Estimates for ideal, clean interfaces

Calculations on tetragonal Nb21S8 (110) on top of α-Al (110) with ML-r2SCAN+rVV10 yield an ideal work of separation of 3.9 J/m^2. With ML-r2SCAN+rVV10, we obtain for B1 NaI (100) on top of P-AuBr (001) an ideal work of separation of 0.2 J/m^2. Calculations on hexagonal Mg (0001) on top of C54 RuAl2 (001) with ML-r2SCAN+rVV10 (remark: this method failed a lab check: work of separation) yield an ideal work of separation of 2.1 J/m^2. With ML-r2SCAN+rVV10, we obtain for hexagonal YGa2 (0001) on top of tetragonal SrCu2O2 (100) (remark: this method failed a lab check: work of separation) an ideal work of separation of 2.1 J/m^2.